# Predictions of a model fitted to DFT for materials that may not exist

Calculations on Pm$\bar{3}$m TlCl (110) grown on P4/nmm PbBrF (001) with ML-r2SCAN+rVV10 with HSE06 band edges yield a valence offset (film less substrate) of 1.5 eV.
Calculations on Zr$_{4}$Co (space group #139) with ML-r2SCAN+rVV10 yield a shear modulus of 47 GPa.
With ML-r2SCAN, we obtain for Si$_{3}$O$_{4}$ (space group #218) a mean electron mass of 1.6 electron masses.
With ML-r2SCAN+rVV10 with HSE06 band edges, we obtain for P4/nmm NdSF (001) grown on P3$_{2}$21 SiO$_{2}$ (10$\bar{1}$0) (remark: 4f levels left out) a valence offset (film less substrate) of 2.2 eV.
With ML-G0W0 with spin-orbit coupling, we obtain for Na$_{2}$CdSnTe$_{4}$ (space group #82) a predicted band gap of 2.2 eV.
Calculations on Y$_{2}$CuAg (space group #11) with ML-r2SCAN yield a plasma frequency of 3.2 eV.
With an ML model of the study of adsorption in HSE06+D4 (starting from r2SCAN's structures), we obtain for the CaScNi$_{2}$Ga(114) surface (space group #44) an adsorption energy of H by HSE06+D4 of -0.9 eV.
With ML-r2SCAN, we obtain for an amorphous SiO$_{2}$/HfO$_{2}$ stack with an oxide layer whose cations are 50% silver and 50% neodymium (remark: a learned potential made the glass; this method failed a lab check; the HfO2 is largely crystalline) a threshold shift of -0.85 V.